Neural-network predictions for real and hypothetical materials (not simulated directly):

With ML-r2SCAN meta-GGA, we obtain for intermetallic SrMg₂In₉ in R3̄m, rhombohedral an elastic constant (C12) of 35 GPa.